1. Sr5VN5 [Pbcm]: ML-HSE06 hybrid DFT estimated band gap Eg 2.16 eV
2. C5F12AlN [P21/c]: ML-HSE06 hybrid DFT estimated band gap Eg 6.79 eV
3. RbCd2SbTe [P-3m1]: ML-HSE06+D3 estimated band gap Eg 0.68 eV
4. Ba2MoN3 [P-1]: ML-HSE06 hybrid DFT estimated band gap Eg 1.44 eV
5. Zn2CdSe3 [C2/c]: ML-DD-r²SCANH with spin-orbit coupling estimated band gap Eg 1.97 eV
6. Ra6LuGd(BSe3)6 [R-3]: ML-PBE0 estimated band gap Eg 3.71 eV
7. KNa2CrO4 [I222]: ML-HSE06 hybrid DFT estimated band gap Eg 2.42 eV
8. Rb2Nb15SnS22 [P2/c]: ML-HSE06 hybrid DFT estimated band gap Eg 0.00 eV